Compound, Symmetry, System, Functional, Remark, Result
Zr2InN(0001) with a TaSi2(10-10) overlayer, -, -, ML-r2SCAN+rVV10, -, work function difference (TaSi2 minus Zr2InN) -0.38 eV
Y3Al3Si2Ge4Pt6, P4/nmm, -, ML-DFT (r2SCAN), -, total solar absorptance of an opaque surface 44.1 %
C4H6PdN3, I-42d, Va_N defect, ML-DD-RSH-CAM, further charges may be stable, (0/-) defect level below the bottom of the conduction band 1.36 eV
Ag2ZnO4, I41/a, -, ML-r2SCAN shifted to the HSE06 gap, -, predicted onset–gap separation (E_onset − E_gap) 0.131 eV
Ru12As5, R32, -, ML-DFT (r2SCAN), -, density of states at the Fermi level 0.71 per eV per atom
SrCaMgSbAs, Cmc21, -, ML-r2SCAN+rVV10, -, ZPE 27.6 meV/atom
Ba6PdIn2N, Cmmm, -, ML-DFT (r2SCAN), -, second-order elastic constant C12 17 GPa
Cu2TiO3(SeO4), Cm, -, ML-r2SCAN and HSE06, -, "(e_31,f²/ε)_max 3.47 GPa"
Cu2Ag3Au4, C2/m, -, ML-DFT (r2SCAN), -, imaginary part of the interband dielectric function at 1.25 eV 4.97
Hf9SiGe3O26, Pbcm, -, ML-r2SCAN shifted to the HSE06 gap, -, birefringence Δn at long wavelengths 0.046
Ra5Sr5Pd2Pt3O15, Cmm2, -, ML-DFT (r2SCAN), -, average ħω_LO 34.8 meV
BeNiSn, P63mc, -, ML-DFT (r2SCAN), -, daylight transmittance of a 10 nm film 26.6 %